## monoclinic LaTaO4(001) on a trigonal SiO2(10-11) substrate, lattice match 2
ML-r2SCAN+rVV10 with HSE06 band edges results
valence offset (film less substrate): 1.29 eV

## cubic BaZrO3(110) on a monoclinic AlGa3N4(010) [wurtzite (11-20)] substrate
ML-r2SCAN+rVV10 with HSE06 band edges results
valence offset (film less substrate): -1.65 eV

## tetragonal Ba2HfS4(001) on a monoclinic As2Te3(001) substrate
ML-r2SCAN+rVV10 with HSE06 band edges results
valence offset (film less substrate): -0.95 eV

## cuprite Cu2O(110) on a tetragonal InGaP2(100) [zincblende (110)] substrate
ML-r2SCAN+rVV10 with HSE06 band edges results
valence offset (film less substrate): -0.12 eV